# Approximate values from a learned model for known or invented materials (not calculations)

formula  symmetry  case  method  remark  result
orthorhombic Mn5Ni6Te3Mo3O26  No. 18  (100) face, from the bulk band edges  ML-r2SCAN+U  -  ionization energy 5.49 eV
Si(111) with a RhPb2 overlayer  -  -  ML-r2SCAN  -  interface energy per unit area -0.01 J/m^2
orthorhombic monocalcium gallate  No. 40  -  ML-HSE06  -  optical dielectric constant 3.05
Ta2P5  Pnma  (010) surface  ML-r2SCAN  -  specific surface energy 1.21 J/m^2
tetragonal Mg2OTe  No. 129  -  ML-r2SCAN  -  formation enthalpy -1.82 eV/atom
orthorhombic niobium cobalt germanide Nb2CoGe2  No. 44  -  ML-HSE06  -  estimated band gap 0.00 eV
AlN(000-1) with a PtGe2 overlayer  -  -  ML-r2SCAN  -  interface energy per unit area 1.77 J/m^2
glassy Si–Te–Se (55 at.% Si, 25 at.% Te and 20 at.% Se)  -  -  ML-r2SCAN with HSE06's shift  a learned potential made the glass; this method failed a lab check  estimated Tauc bandgap Eg 1.37 eV